Surrogate-model predictions for known or invented materials (not first-principles results):

iron in tantalum at 550 K was studied in ML-DFT (r2SCAN), where its free energy of segregation to grain boundaries equals -0.9 eV. yttrium in silver at 800 K was studied in ML-DFT (r2SCAN), where its free energy of segregation to grain boundaries equals -0.4 eV. Within ML-DFT (r2SCAN), bismuth in silver at 800 K is found to have a free energy of segregation to grain boundaries of -0.3 eV. Within ML-DFT (r2SCAN), Os in Pd at 650 K is found to have a free energy of segregation to grain boundaries of -0.2 eV. calcium in copper at 750 K was studied in ML-DFT (r2SCAN), where its free energy of segregation to grain boundaries equals -1.3 eV. nitrogen in aluminum at 850 K was studied in ML-DFT (r2SCAN), where its free energy of segregation to grain boundaries equals -0.3 eV. Within ML-DFT (r2SCAN), selenium in molybdenum at 500 K is found to have a free energy of segregation to grain boundaries of -1.5 eV. indium in copper at 850 K was studied in ML-DFT (r2SCAN), where its free energy of segregation to grain boundaries equals -0.5 eV. Within ML-DFT (r2SCAN), potassium in nickel at 550 K is found to have a free energy of segregation to grain boundaries of -2.0 eV. Within ML-DFT (r2SCAN), Sb in Pd at 500 K is found to have a free energy of segregation to grain boundaries of -0.4 eV. Within ML-DFT (r2SCAN), arsenic in copper at 400 K is found to have a free energy of segregation to grain boundaries of -0.6 eV. Within ML-DFT (r2SCAN), vanadium in aluminum at 600 K is found to have a free energy of segregation to grain boundaries of -0.2 eV.